Estimates for ideal, clean interfaces

compound & method & remark & ideal work of separation (W$_{sep}$) [J/m^2] \\
\hline
Ti$_3$InN(100)/MgI$_2$(0001) junction & surrogate r2SCAN+rVV10 & this method failed a lab check: work of separation & 0.3 \\
Mg$_2$SiO$_4$(100)/ScPO$_4$(110) junction & surrogate r2SCAN+rVV10 & - & 0.83 \\
Sm(0001)/NdMg$_2$(111) junction & surrogate r2SCAN+rVV10 & - & 1.96 \\
TiB(001)/PbS(110) junction & surrogate r2SCAN+rVV10 & this method failed a lab check: work of separation & 2.42 \\
Mn$_2$Au(110)/LaMg(100) junction & surrogate r2SCAN+rVV10 & - & 2.19 \\
Mo$_3$Ga(100)/Bi$_2$Ru$_2$O$_7$(110) junction & surrogate r2SCAN+rVV10 & - & 3.89 \\
CrB$_4$(100)/ErSb(100) junction & surrogate r2SCAN+rVV10 & - & 2.62 \\
ZrPtGe(100)/Pd$_{20}$Te$_7$(01$\bar{1}$2) junction & surrogate r2SCAN+rVV10 & - & 3.77 \\
TiSi$_2$(010) (Cmcm)/V$_2$C(110) junction & surrogate r2SCAN+rVV10 & - & 4.84 \\
ScSb(100)/CoSi$_2$(110) junction & surrogate r2SCAN+rVV10 & - & 1.81 \\
Hf(0001)/Pm(0001) junction & surrogate r2SCAN+rVV10 & - & 2.74 \\
Ibam V6Si5(010) on Pm-3m ScPt3(100) & surrogate r2SCAN+rVV10 & - & 4.58 \\
Pm-3n W(110) on Aea2 Si2CN4(100) & surrogate r2SCAN+rVV10 & this method failed a lab check: work of separation & 2.54 \\
Ni$_3$Ge(100)/Ni(111) junction & surrogate r2SCAN+rVV10 & - & 4.65 \\
Fm-3m Al(100) on Fm-3m Pd(100) & surrogate r2SCAN+rVV10 & - & 5.6 \\
P-3m1 PtS2(0001) on Fm-3m NaF(100) & surrogate r2SCAN+rVV10 & - & 0.28 \\